| Crystal | Space group | Theory | Result |
|---|---|---|---|
| amorphous Si64Ta36 oxynitride with 20% N | - | an ML model of a learned potential | volumetric mass density 4.26 g cm⁻³ |
| zinc cadmium oxide ZnCd4O5 | I-4 | ML-r2SCAN | electronic contribution to the dielectric constant 6.52 |